Surrogate-model predictions (not simulated directly).

Within ML-DFT-r2SCAN, InTiRh₂ (space group Fm-3m) is found to have a light transmittance τv of a 10 nm layer of 22 %.
Y₂TaRu₃ (space group R-3m) was studied in ML-DFT-r2SCAN, where its light transmittance τv of a 10 nm layer equals 18 %.
Within ML-DFT-r2SCAN, Sc₅AgAl₄ (space group P4/mmm) is found to have a light transmittance τv of a 10 nm layer of 22 %.
Ce2Sc10Ge5 (space group I4/mmm) was studied in ML-DFT-r2SCAN, where its light transmittance τv of a 10 nm layer equals 30 %.
Sc₂Zn₁₆Sn (space group R3m) was studied in ML-DFT-r2SCAN, where its light transmittance τv of a 10 nm layer equals 12 %.
Within ML-DFT-r2SCAN, Ca3Ni3Pd (space group Cmcm) is found to have a light transmittance τv of a 10 nm layer of 29 %.
TiTa₂Rh₉ (space group P4/mmm) was studied in ML-DFT-r2SCAN, where its light transmittance τv of a 10 nm layer equals 9 %.
SrAgAl₂Li (space group I4mm) was studied in ML-DFT-r2SCAN, where its light transmittance τv of a 10 nm layer equals 32 %.
Y₂Sc₃Mo₅ (space group Ibam) was studied in ML-DFT-r2SCAN, where its light transmittance τv of a 10 nm layer equals 20 %.
CaGa2Ge2 (space group P4/mbm) was studied in ML-DFT-r2SCAN, where its light transmittance τv of a 10 nm layer equals 14 %.
Within ML-DFT-r2SCAN, Ca2Rh3As2 (space group C2/m) is found to have a light transmittance τv of a 10 nm layer of 32 %.
CaZn12P2Pd7 (space group Cmmm) was studied in ML-DFT-r2SCAN, where its light transmittance τv of a 10 nm layer equals 30 %.